Ga1 O1 P1 S3 (P1), (01-2) surface / ML-DFT-r2SCAN / surface energy 0.4 J m⁻²
monolayer molybdenum ditelluride–a-Be2Y2O5 interface / ML-r2SCAN with hybrid band edges (remark: a learned potential made the glass; this method failed a lab check) / conduction band offset (barrier for electrons) 3.1 eV